a Ti3InN(111)/CaCO3(10-14) Schottky contact was studied in ML-r2SCAN+rVV10 with HSE06 band edges (remark: this method failed a lab check), where its Schottky barrier Φp equals 4.74 eV.

Within ML-r2SCAN+rVV10 with HSE06 band edges, a LiPd(10-11)/orthorhombic BiVO4(010) Schottky contact (remark: this method failed a lab check) is found to have a Schottky barrier Φp of 3.18 eV.

Within ML-r2SCAN+rVV10 with HSE06 band edges, a Hf2S(0001)/ZnSiN2(010) Schottky contact (remark: this method failed a lab check) is found to have a Schottky barrier Φp of 3.14 eV.

Within ML-r2SCAN+rVV10 with HSE06 band edges, Fm-3m Pt(111) on R-3c Ba3W2O9(01-12) (remark: this method failed a lab check) is found to have a Schottky barrier Φp of 2.89 eV.

C2/m Ni3Sn4(100) on F-43m YPtSb(100) was studied in ML-r2SCAN+rVV10 with HSE06 band edges (remark: this method failed a lab check), where its Schottky barrier Φp equals -0.13 eV.

an Ag(110)/SrWO4(001) Schottky contact was studied in ML-r2SCAN+rVV10 with HSE06 band edges (remark: this method failed a lab check), where its Schottky barrier Φp equals 4.72 eV.

Within ML-r2SCAN+rVV10 with HSE06 band edges, P42/mnm TaO2(100) on I41/a SrMoO4(112) (remark: this method failed a lab check) is found to have a Schottky barrier Φp of 4.65 eV.

Within ML-r2SCAN+rVV10 with HSE06 band edges, a BaAg5(11-21)/AlGaN2(110) [wurtzite (10-10)] Schottky contact, lattice match 2 (remark: this method failed a lab check) is found to have a Schottky barrier Φp of 2.37 eV.

a WP2(010)/CaSc2O4(001) Schottky contact was studied in ML-r2SCAN+rVV10 with HSE06 band edges (remark: this method failed a lab check), where its Schottky barrier Φp equals 3.34 eV.

a Ni3Si(111)/YOF(0001) Schottky contact was studied in ML-r2SCAN+rVV10 with HSE06 band edges (remark: this method failed a lab check), where its Schottky barrier Φp equals 3.41 eV.

Within ML-r2SCAN+rVV10 with HSE06 band edges, a ThP(100)/MgO(100) Schottky contact (remark: this method failed a lab check) is found to have a Schottky barrier Φp of 4.24 eV.

a fcc Co(111)/GaAs(110) Schottky contact was studied in ML-r2SCAN+rVV10 with HSE06 band edges (remark: this method failed a lab check), where its Schottky barrier Φp equals 0.86 eV.

a hexagonal La(0001)/La2SiO5(10-1) Schottky contact, lattice match 3 was studied in ML-r2SCAN+rVV10 with HSE06 band edges (remark: this method failed a lab check), where its Schottky barrier Φp equals 4.90 eV.

Within ML-r2SCAN+rVV10 with HSE06 band edges, P-6m2 NbN(10-10) on Fm-3m CaO(100) (remark: this method failed a lab check) is found to have a Schottky barrier Φp of 0.84 eV.

Within ML-r2SCAN+rVV10 with HSE06 band edges, Fm-3m Rh(111) on F-43m BAs(110) (remark: this method failed a lab check) is found to have a Schottky barrier Φp of 0.49 eV.

a TaB2(10-11)/Sr2Nb2O7(010) Schottky contact was studied in ML-r2SCAN+rVV10 with HSE06 band edges (remark: this method failed a lab check), where its Schottky barrier Φp equals 4.00 eV.

an Ir(111)/FeP2(101) Schottky contact was studied in ML-r2SCAN+rVV10 with HSE06 band edges (remark: this method failed a lab check), where its Schottky barrier Φp equals 0.90 eV.

Within ML-r2SCAN+rVV10 with HSE06 band edges, Fm-3m TiN(100) on F-43m ThNiSn(100) (remark: this method failed a lab check) is found to have a Schottky barrier Φp of 0.28 eV.

Within ML-r2SCAN+rVV10 with HSE06 band edges, Pm-3m CoGa(110) on P42/mnm MgSb2O6(100) (remark: this method failed a lab check) is found to have a Schottky barrier Φp of 3.20 eV.

a NiAl(111)/AlF3(11-20) Schottky contact was studied in ML-r2SCAN+rVV10 with HSE06 band edges (remark: this method failed a lab check), where its Schottky barrier Φp equals 7.92 eV.

Within ML-r2SCAN+rVV10 with HSE06 band edges, a MgCu2(100)/NaMgF3(101) Schottky contact (remark: this method failed a lab check) is found to have a Schottky barrier Φp of 7.21 eV.

Within ML-r2SCAN+rVV10 with HSE06 band edges, P63/mmc Zr(0001) on Cmc21 Sr2Nb2O7(010) (remark: this method failed a lab check) is found to have a Schottky barrier Φp of 4.13 eV.

Within ML-r2SCAN+rVV10 with HSE06 band edges, a CoSi2(111)/NiTiO3(0001) Schottky contact (remark: this method failed a lab check) is found to have a Schottky barrier Φp of 2.91 eV.

Within ML-r2SCAN+rVV10 with HSE06 band edges, an Ir3Ge7(110)/Mg2Si(111) Schottky contact (remark: this method failed a lab check) is found to have a Schottky barrier Φp of 0.34 eV.

Within ML-r2SCAN+rVV10 with HSE06 band edges, a Ni3Sn4(100)/Rb2HgO2(001) Schottky contact, lattice match 2 (remark: this method failed a lab check) is found to have a Schottky barrier Φp of 2.45 eV.

Within ML-r2SCAN+rVV10 with HSE06 band edges, a FeSn(10-10)/AgInTe2(110) Schottky contact, lattice match 2 (remark: this method failed a lab check) is found to have a Schottky barrier Φp of 0.64 eV.

Within ML-r2SCAN+rVV10 with HSE06 band edges, a tetragonal YSi2(001)/LaCuO2(01-12) Schottky contact (remark: this method failed a lab check) is found to have a Schottky barrier Φp of 2.49 eV.

Within ML-r2SCAN+rVV10 with HSE06 band edges, Pmmn Cu3Sn(100) on Pm-3m SrTiO3(100) (remark: this method failed a lab check) is found to have a Schottky barrier Φp of 3.00 eV.

Within ML-r2SCAN+rVV10 with HSE06 band edges, an YPt3(100)/CuGaTe2(103) Schottky contact (remark: this method failed a lab check) is found to have a Schottky barrier Φp of 0.28 eV.

a Ti5Si4(001)/K2O(110) Schottky contact was studied in ML-r2SCAN+rVV10 with HSE06 band edges (remark: this method failed a lab check), where its Schottky barrier Φp equals 2.76 eV.

Within ML-r2SCAN+rVV10 with HSE06 band edges, a TiN(100)/P(010) Schottky contact (remark: this method failed a lab check) is found to have a Schottky barrier Φp of 0.29 eV.

an YNi2(111)/CuInTe2(001) Schottky contact, lattice match 3 was studied in ML-r2SCAN+rVV10 with HSE06 band edges (remark: this method failed a lab check), where its Schottky barrier Φp equals 0.40 eV.